# Properties predicted by machine learning

With ML-r2SCAN+rVV10, we obtain for IrO$_{2}$(100) grown on A15 W(110) (remark: this method failed a lab check) an ideal work of separation (W$_{sep}$) of 5.4 J/m².
With ML-r2SCAN+rVV10, we obtain for the La$_{2}$OS$_{2}$(011) surface [Immm] a valence band maximum below the vacuum level of 5.7 eV.
Calculations on $\mathrm{N_{O}}$ in Sr$_{3}$InRhO$_{6}$ [R$\bar{3}$c] with ML-HSE06 (remark: further charges may be stable) yield a donor level (1+/0) above E$_{v}$ of 0.3 eV.
With ML-r2SCAN with HSE06 band edges, we obtain for the TaRh$_{3}$/Ga$_{2}$AsSb(001) interface (remark: this method failed a lab check) an n-SBH of 0.2 eV.
With ML-r2SCAN+rVV10, we obtain for the (110) surface of LiEu2Zn [P4/mmm] a work function Φ of 2.9 eV.
Calculations on K$_{2}$Zn(SO$_{4}$)$_{2}$·6H$_{2}$O [P2$_{1}$/c] with ML-r2SCAN yield an effective mass of electrons of 0.5 mₑ.
Calculations on Fe and Ti on each other's sites in FeTi2O2(VO4)2 [P21/c] (charge: 0) with ML-r2SCAN+U yield a close anti-site pair energy of 0.5 eV.
Calculations on the Ta$_{26}$W$_{3}$Bi(100) surface [P4/mmm] with ML-r2SCAN yield a work function Φ of 4.1 eV.